Rough figures, taken from calculations and perturbed at random.

Our approximate HSE06 hybrid DFT estimate of the metastable (+2/+1) charge transition level above the VBM for a S–H defect pair (S(As)–H(i)) in gallium(III) arsenide is 1.25 eV.
The approximate HSE06 hybrid DFT metastable (+1/0) charge transition level above the VBM for a F–Y defect pair (F(O)–Y(Al)) in alpha-aluminum oxide (R-3c, #167) is about 7.61 eV.
Approximate PBE0 puts the metastable (−3/−4) charge transition level above the VBM for a missing O atom (V(O)) in wurtzite beryllia (remark: some electrons of v_O(-4) may be the host's own; v_O(-4) has rearranged away from the named sites; v_O(-4) may not be converged; the host may rearrange around v_O(-4)) at about 8.99 eV.
Turning to a Cl–Si defect pair (Cl(O)–Si(Zr)) in monoclinic zirconium dioxide, the approximate r2SCAN meta-GGA metastable (+2/+1) charge transition level above the VBM amounts to about 0.64 eV.
The approximate r2SCAN meta-GGA result for the metastable (+1/0) charge transition level above the VBM of a Ga–vacancy defect pair (Ga(Al)–V(O)) in alpha-aluminum oxide (R-3c, #167) is about 2.38 eV.
Density functional theory with approximate HSE06 hybrid DFT puts the metastable (+3/+2) charge transition level above the VBM for an In–S defect pair (In(Ga)–S(O)) in beta-gallium(III) oxide at 0.61 eV.
Within approximate HSE06 hybrid DFT, the metastable (−1/−2) charge transition level above the VBM for Ba on Hf's site next to interstitial Cu in monoclinic HfO2 (P21/c) comes to 5.57 eV.
